Calculated results with some random noise added

approximate HSE predicts that S on P's site next to a vacancy of Ga in zinc-blende GaP (space group F-43m) (remark: v_Ga can rearrange into a lower defect) has an Eb (energy released on pairing) for S(P)• + V(Ga)′′′ -> (S(P)–V(Ga))′′ of 1.62 eV.
approximate HSE gives H(i)–Al(Si) in alpha-quartz SiO2 (space group P3_221, No. 154) an Eb (energy released on pairing) for neutral defects of 6.12 eV.
approximate HSE gives V(O)–F(O) in rhombohedral perovskite LaAlO3 an Eb (energy released on pairing) for F(O)• + V(O)•• -> (F(O)–V(O))••• of -0.47 eV.
approximate HSE predicts that N(C)–Be(C) in diamond (C) has an Eb (energy released on pairing) for Be(C)′′ + N(C)• -> (Be(C)–N(C))′ of 4.52 eV.
approximate HSE predicts that Mg on Al's site next to interstitial H in α-Al2O3 (space group R-3c) has an Eb (energy released on pairing) for Mg(Al)′ + H(i)• -> (Mg(Al)–H(i))× of 0.28 eV.
approximate HSE gives Zn(In)–S(P) in zinc blende InP an Eb (energy released on pairing) for neutral defects of 2.08 eV.
approximate HSE predicts that Y(Hf)–N(O) in o-HfO2 (space group Pca2_1, No. 29) (remark: N_O–Y_Hf(+4) has rearranged away from the named sites; N_O–Y_Hf(+4) may not be converged; the host may rearrange around N_O(+5); N_O(+5) may not be converged) has an Eb (energy released on pairing) for N(O)••••• + Y(Hf)′ -> (N(O)–Y(Hf))•••• of 0.68 eV.
approximate HSE gives Y(Ge)–F(O) in alpha-quartz GeO2 (space group P3_121, No. 152) (remark: Y_Ge can rearrange into a lower defect) an Eb (energy released on pairing) for F(O)• + Y(Ge)× -> (F(O)–Y(Ge))• of 1.38 eV.
approximate HSE gives Be(i)–Zn(Ga) in wurtzite GaN an Eb (energy released on pairing) for Fermi level at the conduction band minimum of 1.19 eV.
approximate HSE predicts that Sc on Hf's site next to Sr on Hf's site in HfZrO4 (space group Pc) (an ordered alloy) (remark: the host may rearrange around Sc_Hf–Sr_Hf(+2); the host may rearrange around Sr_Hf(+2)) has an Eb (energy released on pairing) for Sc(Hf)× + Sr(Hf)•• -> (Sc(Hf)–Sr(Hf))•• of 0.53 eV.
approximate HSE predicts that Li(Zn)–Hf(In) in InGaZnO4 (space group P2/m, No. 10) (long-range-ordered alloy) has an Eb (energy released on pairing) for Hf(In)• + Li(Zn)′ -> (Hf(In)–Li(Zn))× of 0.72 eV.
approximate HSE gives Ge on Si's site next to Hf on Si's site in β-Si3N4 (space group P63/m) an Eb (energy released on pairing) for Ge(Si)′′ + Hf(Si)× -> (Ge(Si)–Hf(Si))′′ of 1 eV.
approximate HSE predicts that Mg on Zr's site next to Mg on Zr's site in monoclinic ZrO2 (space group P21/c) (remark: the host may rearrange around Mg_Zr–Mg_Zr(0); the host may rearrange around Mg_Zr(+2)) has an Eb (energy released on pairing) for Fermi level at the host's own trapped hole's level of -0.04 eV.
approximate HSE gives Ge on Ga's site next to Ti on Ga's site in β-Ga2O3 (space group C2/m) an Eb (energy released on pairing) for Fermi level at the conduction band minimum of -0.01 eV.
approximate HSE predicts that Sn(Ge)–B(Ge) in diamond-cubic Ge has an Eb (energy released on pairing) for neutral defects of 0.24 eV.
approximate HSE gives Sn on Si's site next to interstitial N in diamond cubic Si (space group Fd-3m) an Eb (energy released on pairing) for neutral defects of 0.46 eV.
approximate HSE gives Cl on C's site next to interstitial N in 4H-SiC (space group P63mc) (remark: Cl_C–N_i(+2) is lower with its parts further apart; N_i can rearrange into a lower defect) an Eb (energy released on pairing) for Cl(C)•• + N(i)× -> (Cl(C)–N(i))•• of 1.25 eV.
approximate HSE gives P on Ge's site next to a vacancy of Si in zinc-blende SiGe (space group F-43m) (an ordered alloy) an Eb (energy released on pairing) for neutral defects of 1.25 eV.
approximate HSE predicts that H(i)–Be(Al) in wurtzite AlN (space group P6_3mc, No. 186) has an Eb (energy released on pairing) for Be(Al)′ + H(i)• -> (Be(Al)–H(i))× of 1.92 eV.
approximate HSE predicts that interstitial F next to interstitial H in CaF2 (space group Fm-3m) has an Eb (energy released on pairing) for F(i)× + H(i)• -> (F(i)–H(i))• of -0.04 eV.
approximate HSE predicts that N(O)–Mg(Sc) in C-type Sc2O3 has an Eb (energy released on pairing) for Mg(Sc)′ + N(O)× -> (Mg(Sc)–N(O))′ of 0.25 eV.
approximate HSE gives N(S)–F(S) in 2H-MoS2 (space group P6_3/mmc, No. 194) an Eb (energy released on pairing) for neutral defects of 1.66 eV.
approximate HSE gives Na on Zn's site next to Si on Zn's site in wurtzite ZnO (space group P63mc) (remark: a level of Na_Zn may be missing) an Eb (energy released on pairing) for Na(Zn)′ + Si(Zn)•• -> (Na(Zn)–Si(Zn))• of 1.34 eV.
approximate HSE gives F(i)–Ga(In) in c-In2O3 (remark: Ga_In–F_i can rearrange into a lower defect; F_i can rearrange into a lower defect) an Eb (energy released on pairing) for Ga(In)× + F(i)′ -> (Ga(In)–F(i))′ of -0.06 eV.